Surrogate-model predictions

Bi(0001) on TiB(101) (FeB type) / surrogate r²SCAN+rVV10 (remark: this method has passed no lab check, and failed one on pairs that react) / separation work: 1.54 J/m²